{"formula": "amorphous Mg27Te10S63", "xc": "ML-r2SCAN+rVV10", "remark": "a learned potential made the glass", "formation energy [eV/atom]": -0.7}
{"formula": "amorphous Cu45Ti42Hf13", "xc": "ML-r²SCAN", "remark": "a learned potential made the glass", "formation energy [eV/atom]": 0.0}
{"formula": "amorphous Hf54Ta10B36", "xc": "ML-r²SCAN", "remark": "a learned potential made the glass", "formation energy [eV/atom]": -0.3}
{"formula": "amorphous 48.1SnO2·13.9Al2O3·12.7In2O3·25.3ZrO2", "xc": "ML-r2SCAN+rVV10", "remark": "a learned potential made the glass", "formation energy [eV/atom]": -2.4}
{"formula": "amorphous Al95N5 (mass density 2.336 g cm⁻³)", "xc": "ML-r2SCAN+rVV10", "remark": "a learned potential made the glass", "formation energy [eV/atom]": 0.1}
{"formula": "amorphous 33.1Al2O3·52.9SiO2·14La2O3", "xc": "ML-r2SCAN+rVV10", "remark": "a learned potential made the glass", "formation energy [eV/atom]": -3.2}
{"formula": "amorphous Fe41Co38H21 at 2.081 g/cm³", "xc": "ML-r2SCAN+rVV10", "remark": "a learned potential made the glass", "formation energy [eV/atom]": 0.2}
{"formula": "amorphous 56.1ZrO2·25.9Nb2O5·18Bi2O3", "xc": "ML-r2SCAN+rVV10", "remark": "a learned potential made the glass", "formation energy [eV/atom]": -2.9}